# Estimates from a network trained on simulations

ML-r2SCAN run on crystalline TaW electrode on a-ZrO2 (remark: a learned potential made the glass; this method failed a lab check) finished: effective metal work function = 3.79 eV
ML-r2SCAN run on AlNb electrode on a-ZrO2 (remark: a learned potential made the glass; this method failed a lab check) finished: effective metal work function = 3.75 eV
ML-r2SCAN run on largely disordered ReTl electrode on a-HfO2 (remark: a learned potential made the glass; this method failed a lab check) finished: effective metal work function = 4.07 eV
ML-r2SCAN run on MoAl electrode on a-Al2O3, with 4.5 interfacial O atoms per nm² (remark: a learned potential made the glass; this method failed a lab check) finished: effective metal work function = 4.19 eV